# Values estimated by a neural network

We ran ML-r²SCAN+rVV10 shifted to the HSE06 gap on C10H14Cl6N4Po (No. 2) and found that its direct absorption at 589 nm is 0.0 per μm. When K6SrSi4O12 (C2/m) is calculated with ML-r²SCAN shifted to the HSE06 gap, the direct absorption at 589 nm is 0.0 per μm. When CuAl2O3(OH) (P21/c) is calculated with ML-r²SCAN shifted to the HSE06 gap, the direct absorption at 589 nm is 0.0 per μm. When Th3SnO8 (No. 12) is calculated with ML-r²SCAN shifted to the HSE06 gap, the direct absorption at 589 nm is 0.0 per μm.